At the ML-hybrid DFT (HSE06) level, Ni on Ga's site in Bi25GaO39 (space group P1) (remark: further charges may be stable) shows a (+/0) thermodynamic transition level above the valence band edge of 0.3 eV.
At the ML-r²SCAN+U level, La2MnO4 (space group P42/ncm) (remark: without LO-TO splitting) shows a highest Γ-point phonon frequency of 611 cm^-1.
According to ML-hybrid DFT (HSE06), Tl₅BiS₄ (space group C2/m) has a predicted bandgap energy of 0.8 eV.
At the ML model of the study of adsorption in HSE06 (starting from r²SCAN's structures) level, ZrGe₂ (001) (space group I4/mmm) shows a H adsorption energy (HSE06) of -0.1 eV.
At the ML-DD-RSH-CAM level, Si on Ti's site in TiAuTl (space group F-43m) (remark: further charges may be stable) shows a (0/-) thermodynamic transition level above the valence band edge of 0.7 eV.
According to ML-r²SCAN+rVV10 with HSE06 band edges, a Ge-for-As substitution (Ge_As) in As₂Se₃ (space group C2/m) (remark: further charges may be stable) has a (0/-) thermodynamic transition level above the valence band edge of 0.5 eV.
According to ML-DFT (r2SCAN), TiBe₇Si₉Pb₇O₃₄ (001) (space group Cm) (from the bulk band edges) has an ionization energy of 6.1 eV.
According to ML-DFT (r2SCAN), TiRu/Si(111), with Ti segregation has a specific interfacial energy of 0.5 J m-2.
According to ML-DFT (PBEsol), a neutral Re vacancy (V_Re) in O₆RePd (space group Pm3̄) (Re-rich chemical potentials) has an E_f of 8.9 eV.
According to ML-DFT (r2SCAN), calcium in copper at 850 K has a Gibbs free energy of grain boundary segregation of -1.3 eV.
According to ML-DFT (r2SCAN), the dilute limit of Zn doping in alpha-Cr has an impurity solution energy relative to its pure element of 0.5 eV.
At the ML-r²SCAN+rVV10 with HSE06 band edges level, Fe on In's site in LiCdInSe3 (space group Cm) (in the growth that favours it most) (remark: further charges may be stable) shows an E_form (EF at midgap) of 0.4 eV.
According to ML-r²SCAN+rVV10 with HSE06 band edges, single-layer Sb₂Te₃ contacted by Cd(101̄0) (remark: this method failed a lab check) has a Schottky barrier height for electrons of -0.2 eV.
According to ML-DFT (r2SCAN), Na₆Hf₆Ti₆Al₂Ag₂O₃₁ (space group P3̄c1) has a formation energy from the elements of -3.1 eV/atom.
According to ML-r²SCAN with HSE06 band edges, antisite Fe on the Mo sublattice (Fe_Mo) in Fe₂MoO₆ (space group P4₂/mnm) (remark: further charges may be stable) has a (0/-) thermodynamic transition level above the valence band edge of 0.6 eV.
At the ML-DFT (r2SCAN) level, crystalline Nb₃Ti deposited on a-HfO₂, interfacial oxygen 7 nm⁻² (remark: a learned potential made the glass) shows a W_sep (unrelaxed) of 2.7 J m-2.